At the ML-HSE06 level, Ca2MgSi2TeO9 (P-1) shows an estimated electronic band gap of 5.0 eV. At the ML-HSE06 level, a Sb dopant on a Sn site in SnNaB5O9 (P2_1/c) (remark: further charges may be stable) shows a transition level ε(+1/0) measured from the VBM of 3.4 eV. According to ML-HSE06, MgAg2BaF6 (P2_1/c) has an electronic contribution to the dielectric constant of 2.5. At the ML-r2SCAN+rVV10 with HSE06 band edges level, KNdS2(10-14) on a Se(10-10) substrate (remark: 4f levels left out) shows a VBM of KNdS2 relative to Se of -0.5 eV. According to ML-r2SCAN+rVV10 with HSE06 band edges, Ba2SnO4(001) on a Sr2In2O5(100) substrate, coincidence cell 2 has a VBM of Ba2SnO4 relative to Sr2In2O5 of -1.3 eV. At the ML-r2SCAN+rVV10 level, Ga2BeSb2 (R-3m) shows an unscreened plasma frequency of 2.2 eV. According to ML-HSE06 with spin–orbit coupling, the MgTe0.0625Se0.9375/ZnTe0.6875Se0.3125 heterojunction on a (001) GaAs substrate (remark: this method failed a lab check) has a CBM of ZnSe0.3125Te0.6875 relative to MgSe0.9375Te0.0625 of 0.1 eV. According to ML-r2SCAN, a (100) slab of NiLa4 (I4/m) has a surface energy of 0.7 J/m². According to ML-HSE06, a (001) slab of Ag2SrO2 (I4_1/amd) (from the bulk band edges) has an ionization potential of 4.8 eV. According to ML-r2SCAN+rVV10, P63/mmc Mg(0001) on F-43m InP(110) (remark: this method failed a lab check) has a work per unit area to separate the interface into two free surfaces of 1.0 J/m². According to ML-HSE06, AlPd2Zr2Sb (I-42d) has an estimated electronic band gap of 0.8 eV. At the ML model of a dielectric-dependent hybrid with spin–orbit coupling level, the β-Ga2O3/β-Ga0.5Al1.5O3 heterojunction on a (001) β-Al0.25Ga1.75O3 substrate (remark: this method failed a lab check) shows a CBM of β-Al1.5Ga0.5O3 relative to β-Ga2O3 of 1.3 eV. At the ML-r2SCAN level, ZnHo2Si2 (P4/mbm) shows an unscreened plasma frequency of 3.2 eV. According to ML-r2SCAN+rVV10, glassy HfLaCaNbOx (Hf:La:Ca:Nb = 32:27:24:17) (remark: a learned potential made the glass) has a Young's modulus of 94 GPa. At the ML-r2SCAN level, Y4Zn3In3Pd2 (Pmm2) shows a bulk modulus of 81 GPa. At the ML-r2SCAN+U level, ZnMgLaBO5 (P2_1/c) shows a shear modulus μ of 61 GPa.